TcCr gate on a-ZrO2 / ML-DFT-r2SCAN (remark: a learned potential made the glass) / unrelaxed work of adhesion: 3.0 J/m²